Approximate values from a learned model (not simulated directly):

[ML-r2SCAN meta-GGA] Tb3HoCr4SiO20 (space group P-3m1): elastic modulus (E) = 84 GPa
[ML-r2SCAN meta-GGA] intermetallic CoIrZnV (space group F-43m): elastic modulus (E) = 205 GPa